Estimated by a model fitted to DFT

When Pm-3m FeNi3(110) on Pm-3m KMgF3(110) is calculated with ML-predicted r²SCAN+rVV10 (remark: this method failed a lab check: work of separation), the work of separation W_sep is 0.66 J/m^2. When ZrB2 (10-11) covered by Ni2Ge (001) is calculated with ML-predicted r²SCAN+rVV10, the work of separation W_sep is 4.09 J/m^2. We ran ML-predicted r²SCAN+rVV10 on GaSb (110) covered by Mo5Ge3 (101) (remark: this method failed a lab check: work of separation) and found that its work of separation W_sep is 1.94 J/m^2. When TiRu (110) covered by ZrB2 (10-11) is calculated with ML-predicted r²SCAN+rVV10, the work of separation W_sep is 4.8 J/m^2. When Na2S5 (110) covered by In (101) is calculated with ML-predicted r²SCAN+rVV10 (remark: this method failed a lab check: work of separation), the work of separation W_sep is 0.38 J/m^2. When Si2N2O (110) covered by Sr2B2O5 (101) is calculated with ML-predicted r²SCAN+rVV10, the work of separation W_sep is 1.73 J/m^2. We ran ML-predicted r²SCAN+rVV10 on Na2Te (110) covered by CdP2 (110) and found that its work of separation W_sep is 0.66 J/m^2. We ran ML-predicted r²SCAN+rVV10 on Cu3Au (100) covered by Mo2N (001) and found that its work of separation W_sep is 3.11 J/m^2. We ran ML-predicted r²SCAN+rVV10 on Rb2O (110) covered by LaLuO3 (100) and found that its work of separation W_sep is 1.08 J/m^2. When P6/mmm LaCu2(10-11) on P-6m2 WC(10-11) is calculated with ML-predicted r²SCAN+rVV10, the work of separation W_sep is 3.09 J/m^2. When InGaN2 (100) [wurtzite (11-20)] covered by Ti (10-10) is calculated with ML-predicted r²SCAN+rVV10 (remark: this method failed a lab check: work of separation), the work of separation W_sep is 4.16 J/m^2. We ran ML-predicted r²SCAN+rVV10 on I4/mcm Ta2B(001) on I41/amd Mo2N(001) and found that its work of separation W_sep is 5.46 J/m^2. We ran ML-predicted r²SCAN+rVV10 on Sn2S3 (001) covered by NbIr (101) (remark: this method failed a lab check: work of separation) and found that its work of separation W_sep is 2.08 J/m^2. When Ni (100) covered by Ta5B6 (010) is calculated with ML-predicted r²SCAN+rVV10, the work of separation W_sep is 5.75 J/m^2. When CaZn2As2 (10-11) covered by Sn (110) is calculated with ML-predicted r²SCAN+rVV10 (remark: this method failed a lab check: work of separation), the work of separation W_sep is 0.59 J/m^2. We ran ML-predicted r²SCAN+rVV10 on BaWO4 (001) with a Ni (111) overlayer (remark: this method failed a lab check: a work of adhesion's change between two substrates) and found that its work of separation W_sep is 0.74 J/m^2. When P4/mmm Sr2Nb5O9(001) on P63/mmc MnBi(10-10) is calculated with ML-predicted r²SCAN+rVV10, the work of separation W_sep is 0.86 J/m^2. When hexagonal MoTe2 (0001) covered by Nb2O5 (100) is calculated with ML-predicted r²SCAN+rVV10, the work of separation W_sep is 0.31 J/m^2. We ran ML-predicted r²SCAN+rVV10 on PbSe (100) covered by Ca4Bi2O (001) and found that its work of separation W_sep is 0.59 J/m^2. When Cu2ZnSnSe4 (100) covered by ZnSnP2 (100) is calculated with ML-predicted r²SCAN+rVV10, the work of separation W_sep is 1.4 J/m^2. When V-terminated VB2 (0001) with a Ca (001) overlayer is calculated with ML-predicted r²SCAN+rVV10 (remark: this method has passed no lab check, and failed one on pairs that react), the work of separation W_sep is 1.95 J/m^2. When P21/c Ca3WO6(010) on Amm2 KNbO3(010) is calculated with ML-predicted r²SCAN+rVV10, the work of separation W_sep is 2.3 J/m^2. We ran ML-predicted r²SCAN+rVV10 on TiAlN2 (001) [rock salt (100)] covered by ZrNi3 (10-10) and found that its work of separation W_sep is 3.43 J/m^2. We ran ML-predicted r²SCAN+rVV10 on SnO2 (101) covered by Cr2AlC (0001) (remark: this method failed a lab check: work of separation) and found that its work of separation W_sep is 3.8 J/m^2.